Q: What does ML-r2SCAN give for the MnHg$_{4}$Te$_{4}$Se(210) surface (I$\bar{4}$)?
A: The ionization energy is 5.26 eV.

Task: estimate the ML-r2SCAN+rVV10 result for the (110) surface of Au3Ge2Si3As6 (I-43m).
Answer: ionization energy 5.18 eV

Q: What does ML-r2SCAN give for the AlLi$_{2}$F$_{5}$(001) surface (Cmcm)?
A: The ionization energy is 8.86 eV.

Task: estimate the ML-r2SCAN+rVV10 result for the (061) surface of YCuSnTe2Se (Cmcm).
Answer: ionization energy 4.82 eV